# Neural-network predictions

* intermetallic NbNi$_{15}$AgPd$_6$ (space group R3): ML-r2SCAN ω$_p$ 3.1 eV
* Ca$_3$Ga$_3$O$_{14}$SbSi$_2$ (space group P321), Ga–Si antisite pair, charge: 0: ML-r2SCAN formation energy of a close antisite pair 1.0 eV
* intermetallic Sc$_3$Pt$_5$Bi$_4$ (space group P$\bar{4}$3m): ML-r2SCAN+rVV10, from the Fermi surface mean plasma energy ħω_p 2.7 eV
* intermetallic Ti$_2$InSn (space group I4/mmm): ML-r2SCAN estimated bandgap 0.0 eV
* MgHgSe2 (space group P-4m2), interstitial Hg: ML-r2SCAN+rVV10 with HSE06 band edges (remark: further charges may be stable) transition level ε(+/0) measured from the VBM 1.5 eV
* AsSc$_3$Se$_6$ (space group P$\bar{1}$): ML-DD-r2SCANH with spin-orbit coupling estimated bandgap 1.7 eV
* strontium neptunium plutonium oxide Sr$_2$NpPuO$_6$ (space group P2$_1$/c), (001) facet, from the bulk band edges: ML-HSE06 valence band maximum below the vacuum level 3.7 eV
* Ba3Zr2O7 (space group Cmc21), (100) surface: ML-r2SCAN valence band maximum below the vacuum level 4.0 eV
* a-Al$_{0.63}$Si$_{0.27}$Y$_{0.1}$O$_{1.64}$: an ML model of a learned potential dens. 3.0 g/cc
* 6H-SiC(0001) with a rhenium overlayer: ML-r2SCAN interfacial energy per unit area (γ$_{int}$) 1.9 J/m^2
* AsCu$_2$F$_8$ (space group C2/m): ML-r2SCAN+rVV10 enthalpy of formation -1.9 eV/atom
* intermetallic Ta$_5$Ni$_2$Bi(201) surface (space group Pbam): ML-r2SCAN work function Φ 4.1 eV